Surrogate-model predictions

ML-estimated r2SCAN+rVV10 gives hexagonal Hf (10-11)/α-Ti3SiC2 (10-12) a work of separation of 4.04 J/m².
ML-estimated r2SCAN+rVV10 predicts that P2/c InTaO4(010) on R-3c RhF3(01-12) has a work of separation of 1.62 J/m².
ML-estimated r2SCAN+rVV10 predicts that Pbcn Mo2C(101) on I41/amd TbPO4(100) (remark: this method failed a lab check: work of separation) has a work of separation of 1.46 J/m².
ML-estimated r2SCAN+rVV10 gives orthorhombic AuSn4 (001)/bcc K (110) a work of separation of 1.05 J/m².